Formula, Symmetry, System, Functional, Remark, Result
intermetallic Y₆AgGa₅, No. 65, (001)-oriented surface, ML-r2SCAN, -, WF 3.6 eV
La₃BeCrS₇ (lanthanum beryllium chromium sulfide), No. 173, (112̄0)-oriented surface, ML-r2SCAN+rVV10, -, IP 4.1 eV
BeS (beryllium sulfide), No. 186, -, ML-r2SCAN, -, "isotope-pure κph at room temperature, averaged over directions (BTE, r2SCAN) 141 W/m-K"
Ca3V4Sn3P2O24, C2/m, -, ML-r2SCAN+U, -, heat of formation -2.5 eV/atom
"P63mc GaN(11-20) on F-43m GaAs(111)A, fit 2", -, -, ML-r2SCAN+rVV10 with HSE06 band edges, -, hole barrier from the film into the substrate -1.5 eV
Se, No. 191, isolated Ge solute atom, ML-r2SCAN, -, enthalpy of solution from the pure element -0.3 eV
Cs₃AsTe₃, No. 14, cesium self-interstitial (Csᵢ), ML-r2SCAN+rVV10 with HSE06 band edges, further charges may be stable, ε(0/+) − Ev 1.2 eV
SeO₃, No. 19, (001)-oriented surface, an ML model of the study of adsorption in HSE06 (starting from r2SCAN's structures), -, adsorption energy E_ads of C at the HSE06 level 4.2 eV
intermetallic Mg₂Ga₂Ir₆Ru, No. 155, -, ML-r2SCAN, -, B0 235 GPa
TiNi₆Si (titanium nickel silicide), No. 123, -, ML-r2SCAN, -, B0 226 GPa
junction between β-Ga₂O₃ and β-Al₀.₅In₀.₅GaO₃ grown on β-Ga₂O₃(2̄01), -, -, an ML model of a dielectric-dependent hybrid + SOC, this method failed a lab check, hole barrier from the first layer into the second layer -0.4 eV
Li₂Ni₅O₉ (lithium nickel oxide), No. 1, "oxygen self-interstitial (Oᵢ), at the chemical potential limit most favorable to the defect", ML-r2SCAN with HSE06 band edges, further charges may be stable, defect formation energy E^f for a mid-gap Fermi level 2.2 eV